| crystal | functional | remark | work of separation with slabs frozen at the interface geometry [J m-2] |
|---|---|---|---|
| largely disordered PtSn deposited on amorphous Al2O3 | ML-r²SCAN | a learned potential made the glass | 0.67 |
| TaAl deposited on amorphous Al2O3 | ML-r²SCAN | a learned potential made the glass | 1.78 |
| Mg3Sn deposited on amorphous SiO2 | ML-r²SCAN | a learned potential made the glass | 0.97 |
| crystalline Nb3Os deposited on amorphous ZrO2, with 4.5 O/nm² at the interface | ML-r²SCAN | a learned potential made the glass | 3.63 |
| CoB3 on amorphous HfO2 | ML-r²SCAN | a learned potential made the glass | 2.10 |
| largely disordered AuRu deposited on amorphous Al2O3 | ML-r²SCAN | a learned potential made the glass | 0.92 |
| crystalline Cu3HfN4 on amorphous Al2O3 with 2 O/nm² between them | ML-r²SCAN | a learned potential made the glass | 2.38 |
| Mo3V deposited on amorphous SiO2 | ML-r²SCAN | a learned potential made the glass | 1.89 |
| NbRu deposited on amorphous HfO2, with 7 O/nm² at the interface | ML-r²SCAN | a learned potential made the glass | 2.99 |
| crystalline FeOs deposited on amorphous ZrO2 | ML-r²SCAN | a learned potential made the glass | 2.08 |
| AlLa deposited on amorphous Al2O3 | ML-r²SCAN | a learned potential made the glass | 2.35 |
| AlSr deposited on amorphous HfSiO4 | ML-r²SCAN | a learned potential made the glass | 2.11 |
| crystalline Au3Ti deposited on amorphous SiO2 | ML-r²SCAN | a learned potential made the glass | 0.92 |
| TaSn deposited on amorphous Al2O3 | ML-r²SCAN | a learned potential made the glass | 0.43 |
| crystalline NiHf deposited on amorphous Al2O3, with 2 O/nm² at the interface | ML-r²SCAN | a learned potential made the glass | 3.56 |
| crystalline CuZn on amorphous ZrO2 | ML-r²SCAN | a learned potential made the glass | 0.85 |
| NbCo on amorphous HfO2 | ML-r²SCAN | a learned potential made the glass | 2.95 |
| AuMo deposited on amorphous Al2O3, with 4.5 O/nm² at the interface | ML-r²SCAN | a learned potential made the glass | 2.01 |
| crystalline PtRe deposited on amorphous HfO2 | ML-r²SCAN | a learned potential made the glass | 2.12 |
| crystalline Au3MoC4 deposited on amorphous ZrO2, with 2 O/nm² at the interface | ML-r²SCAN | a learned potential made the glass | 2.52 |
| PbTi deposited on amorphous HfO2 | ML-r²SCAN | a learned potential made the glass | 1.25 |
| GaY on amorphous ZrO2 | ML-r²SCAN | a learned potential made the glass | 3.56 |
| Zr3Ru deposited on amorphous SiO2 | ML-r²SCAN | a learned potential made the glass | 2.78 |
| largely disordered Y3Mg deposited on amorphous HfO2 | ML-r²SCAN | a learned potential made the glass | 3.92 |
| AgMo deposited on amorphous ZrO2 | ML-r²SCAN | a learned potential made the glass | 0.86 |
| La3Au deposited on amorphous HfSiO4, with 4.5 O/nm² at the interface | ML-r²SCAN | a learned potential made the glass | 2.71 |
| crystalline Ti3Au on amorphous Al2O3 with 4.5 O/nm² between them | ML-r²SCAN | a learned potential made the glass | 2.90 |
| crystalline Sn3Ni deposited on amorphous ZrO2, with 7 O/nm² at the interface | ML-r²SCAN | a learned potential made the glass | 2.45 |
| crystalline Tc3Ta deposited on amorphous HfSiO4 | ML-r²SCAN | a learned potential made the glass | 1.91 |
| Re3Ti deposited on amorphous HfO2, with 7 O/nm² at the interface | ML-r²SCAN | a learned potential made the glass | 3.44 |
| crystalline NbWC2 on amorphous HfO2 | ML-r²SCAN | a learned potential made the glass | 1.55 |
| crystalline Os3Tc deposited on amorphous HfO2 | ML-r²SCAN | a learned potential made the glass | 1.85 |